Surrogate-model predictions

ML-predicted r2SCAN+rVV10 predicts that a hexagonal CdS (10-10)/HfGeO4 (112) stack has a work of separation of 0.57 J/m².
ML-predicted r2SCAN+rVV10 predicts that a RbLuSe2 (10-14)/InS (010) stack has a work of separation of 0.84 J/m².
ML-predicted r2SCAN+rVV10 predicts that a NiS (02-21)/CsAgO (110) stack (remark: this method failed a lab check: work of separation) has a work of separation of 0.64 J/m².
ML-predicted r2SCAN+rVV10 predicts that an InGaP2 (112) [zincblende (110)]/CuInS2 (110) stack has a work of separation of 1.55 J/m².
ML-predicted r2SCAN+rVV10 gives P-3m1 Pd3P2S8(0001) on P63mc InN(0001)A a work of separation of 0.62 J/m².
ML-predicted r2SCAN+rVV10 predicts that a Sb (01-15)/Al (111) stack has a work of separation of 0.79 J/m².
ML-predicted r2SCAN+rVV10 gives a Ti (10-10)/Bi2Se3 (0001) stack (remark: this method failed a lab check: work of separation) a work of separation of 3.24 J/m².
ML-predicted r2SCAN+rVV10 gives a Cu (111)/ThN (100) stack a work of separation of 2.37 J/m².
ML-predicted r2SCAN+rVV10 gives a MgTiO3 (0001)/CsS (010) stack a work of separation of 0.86 J/m².
ML-predicted r2SCAN+rVV10 gives a Ti (10-11)/β-W (100) stack a work of separation of 5.68 J/m².
ML-predicted r2SCAN+rVV10 predicts that a Sn (110)/MoP (10-11) stack has a work of separation of 2.65 J/m².
ML-predicted r2SCAN+rVV10 predicts that the In (101)/NbSi2 (11−21) interface (remark: this method has passed no lab check, and failed one on pairs that react) has a work of separation of 1.88 J/m².
ML-predicted r2SCAN+rVV10 gives Ti(0001) on NaCl(110) (rock salt structure) (remark: this method failed a lab check: a work of adhesion's change between two substrates) a work of separation of 0.87 J/m².
ML-predicted r2SCAN+rVV10 predicts that a Ta3AlC2 (0001)/MoB (001) stack has a work of separation of 5.83 J/m².
ML-predicted r2SCAN+rVV10 gives a Bi4Se3 (0001)/Ga (001) stack a work of separation of 0.66 J/m².
ML-predicted r2SCAN+rVV10 predicts that I41/amd NbBO4(100) on I4/mmm Sr2TiO4(110) has a work of separation of 1.84 J/m².
ML-predicted r2SCAN+rVV10 predicts that a Ni2B (101)/TiIr3 (110) stack has a work of separation of 5.11 J/m².
ML-predicted r2SCAN+rVV10 gives Fm-3m Ar(111) on C2/m In2Ge2O7(010) a work of separation of 0.17 J/m².
ML-predicted r2SCAN+rVV10 gives a Zr5Ge3 (10-10)/KDyS2 (10-14) stack (remark: this method failed a lab check: work of separation) a work of separation of 1.57 J/m².
ML-predicted r2SCAN+rVV10 predicts that Pm-3m SmRh(110) on P63/mmc TiSe(10-10) has a work of separation of 1.87 J/m².
ML-predicted r2SCAN+rVV10 predicts that the Li (110)/CeO2 (111) interface (remark: this method failed a lab check: a work of adhesion's change between two substrates) has a work of separation of 2.08 J/m².
ML-predicted r2SCAN+rVV10 gives a CuSe2 (010)/monoclinic MoO2 (010) stack a work of separation of 0.34 J/m².
ML-predicted r2SCAN+rVV10 gives a BaMg2As2 (10-11)/BaGeO3 (001) stack a work of separation of 0.6 J/m².
ML-predicted r2SCAN+rVV10 predicts that a NbGa3 (001)/Tb2O2Te (102) stack (remark: this method failed a lab check: work of separation) has a work of separation of 1.27 J/m².
ML-predicted r2SCAN+rVV10 predicts that an In (101)/V3Sn (100) stack has a work of separation of 2.17 J/m².
ML-predicted r2SCAN+rVV10 gives Al(001) on TiAl-ended Ti3AlC(001) (antiperovskite structure) (remark: this method has passed no lab check, and failed one on pairs that react) a work of separation of 2.49 J/m².
ML-predicted r2SCAN+rVV10 predicts that a RuAl (110)/TlBr (110) stack (remark: this method failed a lab check: work of separation) has a work of separation of 0.97 J/m².
ML-predicted r2SCAN+rVV10 predicts that a WSe2 (0001)/HoN (100) stack has a work of separation of 0.46 J/m².
ML-predicted r2SCAN+rVV10 predicts that a PbBr2 (001)/RbHoSe2 (10-14) stack has a work of separation of 0.44 J/m².
ML-predicted r2SCAN+rVV10 gives Pm-3m RuAl(100) on P21/m HfTe3(001) a work of separation of 3.05 J/m².
ML-predicted r2SCAN+rVV10 predicts that a MoB (001)/Ag3Sn (001) stack has a work of separation of 2.09 J/m².
ML-predicted r2SCAN+rVV10 predicts that the TiAl (101)/LaInO3 (010) interface (remark: this method failed a lab check: a work of adhesion's change between two substrates) has a work of separation of 3.27 J/m².